The following values are all machine-learning estimates of the named functional's results, rather than calculations or measurements. Some random noise has been added.

For Al2O3 (C2/m) with Fe at an interstitial site sitting right next to substitutional Li on the Al site, the binding energy (energy released when two neutral defects form a neutral pair) at the ML-predicted HSE06 level of theory is 8.0 eV.
Turning to the 1NN complex of Sb occupying one O site with one Se atom in place of a host O atom in MgO (Fm-3m) (remark: all defects neutral), the ML-predicted HSE06 pairwise binding energy amounts to 0.2 eV.
Result for α-Al2O3 containing a single Mn atom replacing Al and an interstitial Zn atom as nearest neighbours, ML-predicted HSE06 level, pairing energy (isolated neutral defects minus neutral pair, positive if bound): 2.7 eV.
The ML-predicted HSE06 data give the binding energy (drop in energy from two distant neutral defects to one neutral pair) for a single Cl atom replacing S directly beside the Nb adatom in monolayer MoS2 as 2.6 eV.
Estimated pairwise binding energy for the nearest-neighbour pair of the S_O substitutional defect and one S atom in place of a host O atom in anatase TiO2 (remark: all defects neutral) (ML-predicted HSE06): about -0.37 eV.
For a defect pair in monoclinic HfO2 with the As_Hf substitutional defect next to an interstitial Ru atom, ML-predicted HSE06 gives the association energy (energy released on pairing, with all species neutral) as about 2.2 eV.
At the ML-predicted HSE06 level, the pair binding energy (neutral charge states, negative if unbound) for the nearest-neighbour configuration of the Cu interstitial and Ti occupying one La site in hexagonal La2O3 is 0.9 eV.
For an extra Al atom between lattice sites and a single As atom replacing N side by side in BN (F-43m), the pair stabilization energy (energy saved by combining two neutral defects into a neutral complex) at the ML-predicted HSE06 level of theory is about 0.6 eV.
System: a complex of Si occupying one Se site and substitutional Te on the Se site at nearest-neighbour separation in zinc-blende ZnSe; functional: ML-predicted HSE06; complex binding energy (sum of the two neutral formation energies minus that of the neutral pair): 0.6 eV.
What does ML-predicted HSE06 give for the binding energy (cost of moving the two defects far apart, all species neutral) of an extra Mn atom between lattice sites immediately neighbouring one Ta atom in an interstitial position in HfO2 (P21/c)? about 0.5 eV.
ML-predicted HSE06 neutral-state binding energy for a single Si atom replacing Ga immediately neighbouring Cl occupying one As site in InGaAs2 (P-4m2): 0.17 eV.
Here the defect-pair binding energy for a defect pair in zircon, ZrSiO4 with a vacancy on the O sublattice next to Au on the Si sublattice (remark: all defects neutral) is given by ML-predicted HSE06 as 6.4 eV.
Note that the ML-predicted HSE06 pair binding energy (energy of the isolated neutral defects minus that of the neutral pair) for the 1NN complex of Cl substituting for O with a single Ru atom replacing La in LaAlO3 is 2.2 eV.
In the case of interstitial Ru with the Co interstitial as its nearest neighbour in cuprite Cu2O, the binding energy (energy released when two neutral defects form a neutral pair) from ML-predicted HSE06 is about 2.2 eV.
The ML-predicted HSE06 data give the pairing energy (isolated neutral defects minus neutral pair, positive if bound) for Cu2O (Pn-3m) with the Mo_i defect sitting right next to an extra Pt atom between lattice sites as 2.7 eV.
